Predictions of a model fitted to DFT for materials that may not exist:

- Sr3GeSe4 (Pmn21): ML-r2SCAN+rVV10 dE_g/dP -64 meV/GPa
- La4PGeN (Cmcm): ML-r²SCAN imaginary part of the interband dielectric function at 1.25 eV 12.2
- BaBiO2Br (Cmcm), (130) surface plane: ML-r²SCAN estimated surface bandgap Eg 3.40 eV
- IrGeTe (P6/m), at 300 K: ML-r²SCAN phonon thermal conductivity 13.5 W/m·K